Estimates, from a fitted model

ML-estimated formation enthalpy per atom [eV per atom]:
calcium chloride CaCl is -2.10
hafnium nitride Hf4N is -0.87
F4LiSc is -3.93
titanium arsenide Ti3As is -0.71
AlSiMo is -0.44
K2Ca3Sm2As3F29 is -3.26
Te0.82Se0.18 is -0.04
Be17Ho2 intermetallic is -0.21